Surrogate-model predictions

- cubic AlP (111)A on cubic GaAs (111)A: ML-predicted r2SCAN+rVV10 work of separation 1.65 J/m²
- cubic PbTiO$_3$ (110) on cubic perovskite RbGeI$_3$ (110): ML-predicted r2SCAN+rVV10 work of separation 0.28 J/m²
- hexagonal FeSn (0001) on C11b TaNi$_2$ (110): ML-predicted r2SCAN+rVV10 work of separation 3.97 J/m²
- P63/mmc Ti(0001) on R-3 Y6WO12(10-11): ML-predicted r2SCAN+rVV10 (remark: this method failed a lab check: work of separation) work of separation 3.46 J/m²
- body-centered cubic Mo (110) on rhombohedral Pt$_2$Te$_3$ (0001): ML-predicted r2SCAN+rVV10 work of separation 2.12 J/m²
- cubic Pd$_3$Sn (100) on hexagonal MoN (10-10): ML-predicted r2SCAN+rVV10 work of separation 3.43 J/m²
- P-Ti$_3$AlC (100) on cubic Nb$_3$Sn (100): ML-predicted r2SCAN+rVV10 work of separation 3.31 J/m²
- Ta-terminated TaB$_2$ (0001)–Ce (001) interface: ML-predicted r2SCAN+rVV10 (remark: this method has passed no lab check, and failed one on pairs that react) work of separation 3.52 J/m²
- P6/mmm LaGa2(0001) on I4/mcm CuAl2(110): ML-predicted r2SCAN+rVV10 work of separation 2.31 J/m²
- monoclinic MoTe$_2$ (001) on hexagonal MoC (11-20): ML-predicted r2SCAN+rVV10 work of separation 1.22 J/m²
- Im-3m K(111) on P-3m1 HfS2(0001): ML-predicted r2SCAN+rVV10 (remark: this method failed a lab check: work of separation) work of separation 0.98 J/m²
- trigonal PtSe$_2$ (0001) on hexagonal MgB$_2$ (0001): ML-predicted r2SCAN+rVV10 work of separation 1.2 J/m²
- rhombohedral Ba$_3$Nb$_2$O$_8$ (0001) on rhombohedral B$_6$As (01-12): ML-predicted r2SCAN+rVV10 work of separation 0.38 J/m²
- P63/mmc Ta2GaC(0001) on Fm-3m HfO2(111): ML-predicted r2SCAN+rVV10 (remark: this method failed a lab check: work of separation) work of separation 1.86 J/m²
- C49 HfGe$_2$ (021) on hexagonal YGa$_2$ (11-20): ML-predicted r2SCAN+rVV10 work of separation 2.05 J/m²
- Pm-3m MgAu(111) on F-43m GaAs(111)A: ML-predicted r2SCAN+rVV10 (remark: this method failed a lab check: work of separation) work of separation 1.58 J/m²